ML estimates for known or invented materials (not calculations)

When amorphous Ta69Ba31 oxide is calculated with ML-r²SCAN (remark: a learned potential made the glass), the static dielectric constant is 15.6.
We ran ML-r²SCAN on Si–Ti–O–N glass (35.6 at.% Si, 5.8 at.% Ti, 10 at.% O and 48.6 at.% N) (remark: a learned potential made the glass) and found that its static dielectric constant is 9.7.